A fitted model's guesses for possibly hypothetical materials:

We ran ML-r²SCAN+rVV10 shifted to the HSE06 gap on Li2K2SeS (P6_3) and found that its Abbe number is 17.9.
We ran ML-r2SCAN meta-GGA on Mn3FeS6 (P-31c) and found that its vibrational free energy (100 K) is 35.8 meV/atom.
When La2PdMn3 (R-3m) is calculated with ML-r2SCAN meta-GGA, the elastic constant (C44) is 26.4 GPa.
When Hf3ZrAs2P2 (P3m1) is calculated with ML-r2SCAN meta-GGA, the resistivity times mean free path along worst axis is 49.4 ×10⁻¹⁶ Ω m².
When Pd4Sc3P4 (Pm) is calculated with ML-r2SCAN meta-GGA, the interband ε2 (2 eV) is 17.6.
We ran ML-r²SCAN+U on Ba2CoGe2O7 (P-421m) and found that its hole density of states mass is 15.2 m_e.
When Zn3K4Ru (I4/mmm) is calculated with ML-r2SCAN meta-GGA, the magnetisation is 0.007 T.
We ran ML-r²SCAN+rVV10 on LiTe2O (I4mm) and found that its lowest plasmon is 6.2 eV.
We ran ML-r2SCAN meta-GGA on Zn3AgCs4F12 (Im-3m) and found that its net magnetic moment is 0.024 μB/atom.
When Co3Ga4 (I4/mmm) is calculated with ML-r2SCAN meta-GGA, the interband ε2 (0.75 eV) is 30.8.
When Ni3CuCa2 (I-43m) is calculated with ML-r2SCAN meta-GGA, the absorption of a small sphere in water (700 to 1350 nm) is 4.91 μm²/μm³.
When Sn2CuSb3 (Cc) is calculated with ML-r²SCAN+rVV10 (remark: probably metallic, and in good metals electrons carry most of the heat), the minimum lattice thermal conductivity is 0.438 W/(m K).
We ran ML-r²SCAN+rVV10 on LuY4S2Se (P2/m) and found that its wavelength (dip in reflectance) is 438 nm.
We ran ML-r²SCAN+U on CrFe4O4 (Cmcm) and found that its hole mass (along c) is 6.0 m_e.
When AuTi4Rh (F-43m) is calculated with ML-r2SCAN meta-GGA, the daylight through a 10 nm film is 19.0 %.
We ran ML-r2SCAN meta-GGA on Sc2ZnSe4 spinel (at 300 K) and found that its median free path (heat carriers) is 98 nm.
We ran ML-r²SCAN shifted to the HSE06 gap on lithium superoxide (Pnnm) and found that its refractive index at 589 nm (along c) is 1.90.
We ran ML-r2SCAN meta-GGA on Au10Ga12In8La9 (Cccm) and found that its mean interband ε2 from 800 to 2500 nm is 40.8.
When Nb on Mo's site in ZrMo2O8 (C2/m) is calculated with ML-DD-RSH-CAM (remark: further charges may be stable), the transition level below conduction band (0/-1) is 3.57 eV.
We ran ML-r2SCAN meta-GGA on Pd42Ir17Ag7AlU2 (Fmmm) and found that its interband ε2 (5 eV) is 5.32.
We ran ML-r²SCAN+rVV10 on BaSiKOx glass (Ba:Si:K = 54:31:15) (remark: a learned potential made the glass) and found that its mean bond length is 2.513 Å.
We ran ML-HSE06 hybrid DFT on the Ti3Li4SrN6 (10-10) surface (P6_3) (from the bulk band edges) and found that its electron affinity is 0.89 eV.
When GaPdY (Pnma) is calculated with ML-r2SCAN meta-GGA, the sunlight absorbed by an opaque piece is 39.0 %.
We ran ML-r2SCAN meta-GGA on W8Ta2Hf (C2/m) and found that its reflectance (550 nm) is 54.6 %.